These calculated values have been blurred a little, so none is exact.

Our approximate hybrid DFT (HSE06) estimate of the metastable charge-state transition level (+1/0) under the CBM for the vacancy–Sn complex (V_In–Sn_In) in ZnGaInO4 (P2/m, no. 10, an ordered alloy) (remark: the host may rearrange around Sn_In–v_In(+1)) is about 1.90 eV.
The approximate r2SCAN+rVV10 with HSE06 band edges prediction for the VBO (HfNCl relative to In2Se3-oct) of an In2Se3-oct/HfNCl van der Waals heterostructure (remark: this method failed a lab check: barrier for holes) is -0.8 eV.
Checked the approximate hybrid DFT (HSE06) binding energy Eb for EF at the VBM (energy cost of separating the pair) for the H–vacancy complex (H_i–V_O) in ZnGaInO4 (P2/m, no. 10, an ordered alloy) (remark: v_O–H_i(+3) may not be converged) and got -0.05 eV.
Question: For the vacancy–Sc complex (V_C–Sc_Si) in 4H-SiC (P63mc, no. 186), what is the binding energy Eb for neutral defects (energy cost of separating the pair) in approximate hybrid DFT (HSE06)? Answer: 3.90 eV.
For the metastable charge-state transition level (+2/+1) referenced to the VBM of the vacancy–Zn complex (V_As–Zn_Ga) in zinc-blende GaAs (F-43m, no. 216), approximate DFT (r2SCAN) yields 0.12 eV.
For the B–Au complex (B_Si–Au_Si) in diamond cubic Si, we find the approximate DFT (r2SCAN) charge-state transition level (0/-1) referenced to the VBM to be about 0.70 eV.
Method: approximate hybrid DFT (HSE06); property: charge-state transition level (+1/-1) referenced to the VBM; structure: the vacancy–Ga complex (V_In–Ga_Zn) in ZnGaInO4 (P2/m, no. 10, an ordered alloy) (remark: the host may rearrange around Ga_Zn–v_In(+1); Ga_Zn–v_In can rearrange into a lower defect); value: 0.68 eV.
The entry for a WTeSe/GeSe van der Waals heterostructure records the approximate r2SCAN+rVV10 with HSE06 band edges CBO (WTeSe relative to GeSe) as -0.81 eV.
The approximate hybrid DFT (HSE06) functional places the binding energy Eb for neutral defects (energy cost of separating the pair) for the vacancy–Si complex (V_Y–Si_Y) in cubic Y2O3 (remark: the host may rearrange around Si_Y–v_Y(0)) at about 4.7 eV.
Approximate DFT (r2SCAN) predicts the ΔEm for 3D migration for S-vacancy-assisted migration of S-site Cl in zinc-blende ZnS (q = +3) (remark: The guest and the vacancy have formal charges of one sign, so they may repel, and be kept together only by the definition) to be 1.33 eV.
For the orthorhombic Ni2Ge (100)/SiO2 (110) (I-42d) interface (remark: this method failed a lab check: work of separation), we find the approximate r2SCAN+rVV10 work of separation to be 1.18 J m⁻².
The approximate DFT (r2SCAN) result for the interface segregation energy with respect to a bulk-like site in Al0.25Ga0.75N of substitutional Te on the N site at the Al0.25Ga0.75N/GaN(0001) interface (2.85×10¹⁴ per cm²) is -0.3 eV.
